According to ML-r2SCAN+rVV10, MgCdS2 (Amm2) (remark: without LO-TO splitting) has a maximum zone-center phonon frequency (no LO-TO splitting) of 359 cm^-1.

At the ML-r²SCAN level, Al₄Mg (No. 139) (remark: without LO-TO splitting) shows a maximum zone-center phonon frequency (no LO-TO splitting) of 349 cm^-1.

At the ML-r²SCAN level, the (001) AgSe₂Zr₄ surface (No. 139) shows a r2SCAN E_ad(H₂O) of -0.53 eV.

At the ML-HSE06 level, Li on Mg's site in Sr3Mg2Cu2As4 (P-3m1) (remark: further charges may be stable) shows an E(0/−) - E_VBM of 0.01 eV.

At the ML-r2SCAN+rVV10 level, the (112̄0) In₂Si₂SnTe₇Tl₆ surface (No. 160) shows an IP of 4.41 eV.

At the ML-r2SCAN+U level, Hg₅Mo₂Na₅O₁₀ (No. 186) shows an E_f of -1.49 eV/atom.

At the ML-HSE06 level, Br₆K₅Tl (No. 12) shows an estimated bandgap of 5.06 eV.

According to ML-r2SCAN+rVV10, a hexagonal Ru₂B₃(101̄1)/bct In(101) stack (remark: this method failed a lab check) has an ideal work of separation (W_sep) of 2.47 J/m².

At the ML-r²SCAN level, Al₅As₃SnTe (No. 8) (at 300 K) shows a κ_L (isotopically pure) of 23.4 W/(m·K).

At the ML-r2SCAN+rVV10 level, a neutral Te vacancy (V_Te) in Ba₇KSb₃Te₃ (No. 146) (Te-rich) shows a defect formation enthalpy ΔH_f of 4.63 eV.

According to ML-r2SCAN+rVV10, AlF₄H₂KNaRb (No. 131) has a modulus of rigidity (G) of 31.4 GPa.

At the ML-r2SCAN+rVV10 level, Ru(0001) on LiYF4(101) (scheelite structure) (remark: this method failed a lab check) shows a separation work of 0.56 J/m².